Properties predicted by machine learning for real and hypothetical materials (not simulated directly)

With ML-r2SCAN with HSE06 band edges, we obtain for antisite niobium on the indium sublattice (Nb_In) in tetragonal Sr₂InNbO₆ (I4/m, tetragonal) (remark: further charges may be stable) a charge-state transition level (+1/0) referenced to the VBM of 4.25 eV.
Calculations on tetragonal Fe₅PtSe₆ (P4̄m2, tetragonal) (temperature: 300) with ML-r2SCAN meta-GGA yield a lattice contribution to the thermal conductivity at 300 K (directional average, single isotope per element, r2SCAN + BTE) of 3.4 W/(m·K).
With ML-r2SCAN meta-GGA, we obtain for monoclinic Hf₂V₃C₅ (C2/m, monoclinic) an elastic shear modulus of 200 GPa.
Calculations on In0.25Al0.6875Ga0.0625As0.4375P0.5625/InP on InP(110) with ML-HSE06 with spin–orbit coupling (remark: this method failed a lab check) yield a valence-band offset (In₀.₂₅Al₀.₆₈₇₅Ga₀.₀₆₂₅As₀.₄₃₇₅P₀.₅₆₂₅ minus InP) of 0.05 eV.
With ML-r2SCAN meta-GGA, we obtain for the LaSe–diamond(111) interface an interface energy of 3.57 J m-2.
Calculations on a dilute Rh dopant in alpha-Ta with ML-r2SCAN meta-GGA yield a dissolution energy from the elemental solute of -1.49 eV.
Calculations on antisite silicon on the nitrogen sublattice (Si_N) in monoclinic MgInSiN₃ (P2/m, monoclinic) with ML-HSE06 hybrid DFT (remark: further charges may be stable) yield a charge-state transition level (0/-1) referenced to the VBM of 2.07 eV.
With ML-r2SCAN with HSE06 band edges, we obtain for the TaCr₂–c-BN(001) interface (remark: this method failed a lab check) a ΦBn of 3.19 eV.
Calculations on trigonal C₈H₅F₃N₂ (P3₂, trigonal) with ML-HSE06+D3 yield a predicted VBM–CBM gap of 4.38 eV.
Calculations on the LaGa₂–α-Ga₂O₃(0001) interface with ML-r2SCAN with HSE06 band edges (remark: this method failed a lab check) yield a ΦBn of 0.21 eV.
With ML-DD-RSH-CAM, we obtain for P on S's site in MgS (R3m) (remark: further charges may be stable) a charge-state transition level (0/-1) referenced to the VBM of 2.73 eV.
With ML-r2SCAN meta-GGA, we obtain for YErO3 (Pnn2) an elastic shear modulus of 66 GPa.